Estimated by a model fitted to DFT

tetragonal TiAl3 (001)/hexagonal NbAu2 (10-10) interface / ML-predicted r²SCAN+rVV10 / work of separation 4.3 J/m²
P42/mnm RuO2(110) on P4/nmm Ba2OTe(001) / ML-predicted r²SCAN+rVV10 (remark: this method failed a lab check: work of separation) / work of separation 0.9 J/m²
Hf (0001)/orthorhombic perovskite-structured NaTaO3 (120) interface / ML-predicted r²SCAN+rVV10 (remark: this method failed a lab check: a work of adhesion's change between two substrates) / work of separation 2.4 J/m²
cubic BaNbO3 (110)/hexagonal Ti3Se4 (10-10) interface / ML-predicted r²SCAN+rVV10 / work of separation 1.4 J/m²
P-3m1 Ta2C(01-11) on P42/mnm RuO2(101) / ML-predicted r²SCAN+rVV10 / work of separation 3.8 J/m²
cubic CoAl (110)/cubic NiMnSb (111) interface / ML-predicted r²SCAN+rVV10 / work of separation 3.4 J/m²
cubic LuRh2 (100)/hexagonal CdSe (11-20) interface / ML-predicted r²SCAN+rVV10 (remark: this method failed a lab check: work of separation) / work of separation 2 J/m²
I4/mcm Hf2Ge(211) on R-3m LiRhO2(10-14) / ML-predicted r²SCAN+rVV10 (remark: this method failed a lab check: work of separation) / work of separation 3.3 J/m²
α-Po (100)/orthorhombic Pd7Se4 (110) interface / ML-predicted r²SCAN+rVV10 / work of separation 1.3 J/m²
hexagonal Pd2Si (11-21)/tetragonal CdAs2 (110) interface / ML-predicted r²SCAN+rVV10 (remark: this method failed a lab check: work of separation) / work of separation 1.3 J/m²
α-Li3N (10-10)/rhombohedral Bi2Te3 (0001) interface / ML-predicted r²SCAN+rVV10 / work of separation 0.6 J/m²
Ni (111)/Si-terminated W5Si3-structured W5Si3 (110) interface / ML-predicted r²SCAN+rVV10 (remark: this method has passed no lab check, and failed one on pairs that react) / work of separation 4.3 J/m²
β-Ta2N (11-2-1)/hexagonal BaAg5 (10-10) interface / ML-predicted r²SCAN+rVV10 / work of separation 2.3 J/m²
orthorhombic PtGe2 (110)/cubic C (110) interface / ML-predicted r²SCAN+rVV10 (remark: this method failed a lab check: work of separation) / work of separation 2.8 J/m²
Nb (110)/scheelite-structured SrMoO4 (112) interface / ML-predicted r²SCAN+rVV10 (remark: this method failed a lab check: a work of adhesion's change between two substrates) / work of separation 1.7 J/m²
orthorhombic LaYO3 (001)/tetragonal AlInAs2 (100) [zincblende (110)] interface / ML-predicted r²SCAN+rVV10 / work of separation 1.9 J/m²
trigonal Ta2C (0001)/trigonal Sm2O2S (0001) interface / ML-predicted r²SCAN+rVV10 (remark: this method failed a lab check: work of separation) / work of separation 2.7 J/m²
hexagonal FeSn (0001)/cubic SrTiO3 (100) interface / ML-predicted r²SCAN+rVV10 (remark: this method failed a lab check: work of separation) / work of separation 1.5 J/m²
cubic BaSnO3 (110)/PbFCl-type LaSF (001) interface / ML-predicted r²SCAN+rVV10 / work of separation 1.1 J/m²
A15 Nb3Au (100)/B2 VTc (111) interface / ML-predicted r²SCAN+rVV10 / work of separation 5 J/m²
L21 Co2FeAl (110)/monoclinic Sr2Ru3O10 (10-1) interface / ML-predicted r²SCAN+rVV10 / work of separation 3.2 J/m²
trigonal NiTe2 (0001)/fcc Pd (111) interface / ML-predicted r²SCAN+rVV10 / work of separation 2.3 J/m²
tetragonal Nb3B2 (110)/trigonal Ti3O (0001) interface / ML-predicted r²SCAN+rVV10 / work of separation 5.6 J/m²
sulvanite-type Cu3VSe4 (100)/cubic Cu3TaSe4 (100) interface / ML-predicted r²SCAN+rVV10 / work of separation 1.2 J/m²